Formula, Space group, Case, Theory, Remark, Result
(001) C20H16F8I4O4 surface, P-1, from the bulk band edges, ML-hybrid DFT (HSE06), -, valence band maximum below the vacuum level 6.39 eV
Pm6CdGa5, Immm, -, ML-DFT (r2SCAN), -, compression modulus 62 GPa
(01-12) MgMnGe2O6 surface, R3, from the bulk band edges, ML-r2SCAN+U, -, valence band maximum below the vacuum level 5.88 eV
cesium permanganate, Pnma, -, ML-hybrid DFT (HSE06), -, estimated electronic band gap 3.68 eV
CuNbS2, P63/mmc, "(0001) surface, from the bulk band edges", ML-hybrid DFT (HSE06), -, valence band maximum below the vacuum level 4.46 eV
Ti2AlNiGeSi, Pmn21, (120) surface, ML-r2SCAN+rVV10, -, WF 4.45 eV
crystalline AuTc on amorphous Al2O3, -, -, ML-DFT (r2SCAN), a learned potential made the glass, W_sep (unrelaxed) 1.09 J m-2
C18H20O, P-1, -, ML-r2SCAN+rVV10, -, estimated electronic band gap 3.23 eV
amorphous Hf0.69Al0.21Nb0.1Ox, -, -, ML-r2SCAN with HSE06's shift, a learned potential made the glass; this method failed a lab check, estimated Tauc bandgap Eg 4.49 eV
Ag2MnSiSe4, I-42m, Se vacancy, ML-r2SCAN+rVV10 with HSE06 band edges, further charges may be stable, transition level ε(+/0) measured from the VBM 0.42 eV
ZrTe2/InSe monolayer, -, -, ML-r2SCAN+rVV10, -, Wad (unrelaxed) 0.26 J m-2
Cu(111)–NiGe(210) interface, -, -, ML-r2SCAN+rVV10, this method failed a lab check, interfacial work of separation 2.58 J m-2
tetragonal HfSiS(001) on a hexagonal AlN(10-10) substrate, -, -, ML-r2SCAN+rVV10 with HSE06 band edges, this method failed a lab check, φBn 3.45 eV
(311) Hf3Co surface, Fm-3m, -, ML-r2SCAN+rVV10, -, WF 3.69 eV
K2Sn2Te3, Pmmn, -, ML-hybrid DFT (HSE06), -, estimated electronic band gap 1.20 eV
ZnNbPd2, P4/mmm, -, ML-DFT (r2SCAN), -, compression modulus 179 GPa
(010) Cd15PdTe15 surface, Pc, -, ML-DFT (r2SCAN), -, valence band maximum below the vacuum level 5.13 eV
Cu(100)/α-In2Se3 monolayer (octahedral In down), -, -, ML-r2SCAN+rVV10 with HSE06 band edges, this method failed a lab check, φBn -0.44 eV
Zr2Nb, C2/m, -, ML-DFT (r2SCAN), -, elastic shear modulus 31.5 GPa
MgIr2In, Fm-3m, "neutral Ir vacancy, Ir-rich", ML-DFT (r2SCAN), -, formation energy 0.47 eV
Zr2Ti15Mn3Cu6Ru12, P4/mmm, -, ML-DFT (r2SCAN), -, elastic shear modulus 90 GPa
"GaSb0.625As0.375/In0.3125Al0.6875As0.75P0.25 heterojunction, strained to Ge (110)", -, -, ML-HSE06 with spin–orbit coupling, this method failed a lab check, conduction band step from GaAs0.375Sb0.625 to In0.3125Al0.6875As0.75P0.25 0.04 eV
Rh2Ir2Pt, P-3m1, -, ML-DFT (r2SCAN), -, estimated electronic band gap 0.00 eV
ScTiO3Cl, C2/m, -, ML-hybrid DFT (HSE06), -, total (electronic + ionic) dielectric constant 22.7